Estimated by a model fitted to DFT

## 4H-silicon carbide, Bi$_{C}$-Te$_{C}$
ML-HSE results
binding energy (positive if they attract) (between neutral defects): 0.34 eV

## alpha-Al2O3 in R-3c, F on O's site next to interstitial K
ML-HSE results
binding energy (positive if they attract) (between neutral defects): 2.47 eV

## zincblende indium phosphide in F-43m, #216, As$_{In}$-Sn$_{In}$
estimated HSE results
remark: shallow levels aren't counted
transition level above valence band (+2/+1): 0.54 eV

## β-silicon nitride, Ag$_{Si}$-Zn$_{Si}$
estimated HSE results
remark: shallow levels aren't counted
transition level above valence band (-2/-3): 2.22 eV

## rutile titanium dioxide in P4$_2$/mnm, #136, Ca$_{Ti}$-Sr$_{Ti}$
ML-estimated HSE results
binding energy (positive if they attract) (Ca_Ti(-2) + Sr_Ti(-2) → Ca_Ti–Sr_Ti(-4)): -0.23 eV

## SiO2 in P3221, Pd migration by the interstitial mechanism, α-quartz, charge +2
surrogate r²SCAN results
migration barrier: 0.51 eV

## rutile germanium dioxide in P4$_2$/mnm, #136, As$_{O}$-Ta$_{Ge}$
estimated HSE results
remark: shallow levels aren't counted
transition level below conduction band (+2/+1): 2.38 eV

## bixbyite indium oxide, Si$_{O}$-V$_{In}$
estimated HSE results
remark: shallow levels aren't counted
transition level above valence band (+2/+1): 2.27 eV

## sphalerite (zinc sulfide), O$_{S}$-Sb$_{Zn}$
estimated HSE results
binding energy (positive if they attract) (O_S(0) + Sb_Zn(+1) → O_S–Sb_Zn(+1)): 0.56 eV

## ordered ferroelectric HZO, diffusion of interstitial Cr, q=+1
ML-predicted r²SCAN results
migration barrier: 2.18 eV

## wurtzite zinc oxide in P6$_3$mc, #186, Ag$_{Zn}$-Co$_{i}$
ML-predicted HSE results
binding energy (positive if they attract) (Ag_Zn(-1) + Co_i(+1) → Ag_Zn–Co_i(0)): 0.91 eV

## silicon-I, Bi$_{Si}$-Fe$_{i}$
surrogate HSE results
remark: shallow levels aren't counted
transition level above valence band (+2/+1): 0.33 eV

## LiTaO3 in R3c, Be migration by the interstitial mechanism, rhombohedral, charge +2
surrogate r²SCAN results
migration barrier: 1.05 eV

## IGZO in P2/m, #10, Al$_{In}$-Hf$_{Zn}$, alloy in an ordered configuration
ML-predicted HSE results
binding energy (positive if they attract) (between neutral defects): 0.14 eV

## c-boron nitride, Ti$_{B}$-H$_{i}$
ML-HSE results
binding energy (positive if they attract) (Ti_B(0) + H_i(-1) → Ti_B–H_i(-1)): 1.59 eV

## zincblende SiGe in F-43m, #216, Al$_{Si}$-Pt$_{Ge}$, alloy in an ordered configuration
surrogate HSE results
binding energy (positive if they attract) (Al_Si(-1) + Pt_Ge(0) → Al_Si–Pt_Ge(-1)): 0.4 eV

## monoclinic gallium oxide, Be$_{Ga}$-Lu$_{Ga}$
ML-estimated HSE results
binding energy (positive if they attract) (Be_Ga(+1) + Lu_Ga(0) → Be_Ga–Lu_Ga(+1)): 0.38 eV

## 2H-molybdenum disulfide in P6$_3$/mmc, #194, Sc$_{Mo}$-F$_{i}$
estimated HSE results
binding energy (positive if they attract) (Sc_Mo(-1) + F_i(-1) → Sc_Mo–F_i(-2)): 0.05 eV

## monoclinic hafnium oxide in P2$_1$/c, #14, Ni$_{Hf}$-K$_{i}$
ML-estimated HSE results
binding energy (positive if they attract) (Ni_Hf(+1) + K_i(+1) → Ni_Hf–K_i(+2)): 0.3 eV

## wurtzite GaN in P63mc, In on Ga's site next to Ti on Ga's site
ML-HSE results
binding energy (positive if they attract) (Fermi level at mid-gap): 0.07 eV

## HfSiO4 in I41/amd, Mn on Si's site next to a vacancy of Si
estimated HSE results
remark: shallow levels aren't counted
transition level below conduction band (+2/+1): 6.48 eV

## zincblende gallium arsenide in F-43m, #216, Na$_{Ga}$-H$_{i}$
ML-predicted HSE results
binding energy (positive if they attract) (Fermi level at the conduction band's bottom): 0.42 eV

## zincblende gallium phosphide, P$_{Ga}$-Se$_{P}$
ML-predicted HSE results
remark: shallow levels aren't counted
transition level above valence band (+2/+1): 0.24 eV

## rutile SnO2 in P42/mnm, Br on O's site next to Si on O's site
ML-predicted HSE results
binding energy (positive if they attract) (Br_O(+1) + Si_O(0) → Br_O–Si_O(+1)): 0.71 eV